Estimates only: a machine-learned model predicted what each named method would give, and no value below is a calculation or measurement. Some random noise has been added.

When the Pt adatom adjacent to Te substituting for Se in monolayer WSe2 is treated with ML-HSE06, the neutral-state binding energy is 0.03 eV.
Applied to the product of a single Ag interstitial falling into a vacancy left by a missing Ge atom in SiGe, ordered as zinc blende (the real alloy is random), ML-HSE06 gives the binding energy (drop in energy from two distant neutral defects to one neutral pair) as 3.13 eV.
Note on a defect pair in hexagonal La2O3 with an extra Nb atom between lattice sites next to Ba on the La sublattice: binding energy (drop in energy from two distant neutral defects to one neutral pair) with ML-HSE06 is 4.3 eV.
If you need the sequential binding energy (energy with which the preformed neutral cluster holds one further neutral interstitial) for a single Ta interstitial attached to a vacancy with three Te on neighbouring lattice sites in Si, ML-HSE06 gives 1.13 eV.
We report the ML-r2SCAN interfacial dopant segregation energy for Se on a host lattice site at the interface of Si(111) with an overlayer of Zn (remark: an idealized interface) as -2.3 eV.
Q: What is the ML-r2SCAN best-site segregation energy (interface minus semiconductor interior) for the Sc3Si5/Ge(001) heterointerface hosting substitutional Zn on the Ge site (remark: an idealized interface)? A: about -1.3 eV.
Here the pair binding energy (neutral charge states, negative if unbound) for a pair of adjacent defects in tetragonal SrTiO3 comprising Te substituting for O and interstitial Ni is given by ML-HSE06 as about 0.22 eV.
With the ML-HSE06 functional, the neutral binding energy (referenced to the two isolated neutral defects, positive if pairing is favoured) for Ti on the Si sublattice with substitutional S on the Si site as its nearest neighbour in Si works out to about 1.9 eV.
In the case of one Sb atom in place of a host Si atom at the RhGe (MnP type)/Si(001) interface (remark: an idealized interface), the dopant segregation energy from ML-r2SCAN is about -1.2 eV.
Q: What is the ML-r2SCAN minimum segregation energy (interface minus semiconductor interior, at the most favourable site) for an extra Li atom between lattice sites at the junction of TiSi2 and SiGe(110) (remark: an idealized interface)? A: -0.86 eV.
In ML-HSE06, the neutral-state binding energy associated with a defect pair in zinc-blende GaSb with interstitial C next to the Ti-on-Ga substitution is 2.5 eV.
The ML-r2SCAN prediction for the interfacial dopant segregation energy of the Cl_i defect at the interface between NbGe2 (CrSi2 type) and Si(110) (remark: an idealized interface) is about -3.8 eV.
The relaxed work of separation (impurity left on the energetically preferred surface) that ML-r2SCAN+rVV10 assigns to the Bi(0001)/V-ended V2AlC(0001) (211 MAX structure) stack with 9.6 atoms/nm² of C between the layers (remark: this method has passed no lab check, and failed one on pairs that react) is 0.70 J/m2.
Question: For the nearest-neighbour pair of an empty La lattice site and a single Na interstitial in La2O3 (remark: all defects neutral), what is the binding energy in ML-HSE06? Answer: 5.74 eV.
Modelling the 1NN complex of a single Mn interstitial with the Si_Te substitutional defect in zinc-blende CdTe with ML-HSE06, one finds that the neutral complex binding energy is 3.12 eV.
At the ML-r2SCAN level, the segregation energy (energy change on moving the dopant from inside the semiconductor to its most stable interface site) for an extra Ta atom between lattice sites located at the SiGe(110)/Al boundary (remark: an idealized interface) is about -3.4 eV.
The short answer is that the ML-r2SCAN relaxed separation work for the interface between TiAl(101) and La2SiO5(-101) (X1 oxyorthosilicate structure) containing 9.7 atoms/nm² of N (remark: not checked against measurements) is 1.05 J/m².
In the ML-HSE06 description of one Sb atom in place of a host O atom next to Hf at an interstitial site in monoclinic ZrO2, the pair binding strength (energy by which the neutral pair lies below its separate neutral constituents) is 2.0 eV.
